- tetragonal HfSbTi (I4/mmm): ML-r²SCAN C13 80 GPa
- CsRbNbAgS4 (P-1): ML-r²SCAN+rVV10 C13 11 GPa
- VSr2As3 (Pmc21): ML-r²SCAN C13 30 GPa
- monoclinic Cu6MgZn5 (C2/m): ML-r²SCAN C13 78 GPa
- Bi3As8P (P1): ML-r²SCAN C13 18 GPa
- hexagonal BaRhSi2Sn4 (P6/mmm): ML-r²SCAN C13 37 GPa
- La2Co3Sn (R-3m): ML-r²SCAN C13 57 GPa
- tetragonal Al2GeLaPt (I4mm): ML-r²SCAN C13 71 GPa
- monoclinic GaO6PaSr2 (P21/c): ML-r²SCAN C13 111 GPa
- trigonal CIr6Mn3Nb2Sc3 (P-3m1): ML-r²SCAN C13 129 GPa
- LaYIr2Ge2 (C2): ML-r²SCAN C13 88 GPa
- orthorhombic CuPd2Si (Pnma): ML-r²SCAN C13 141 GPa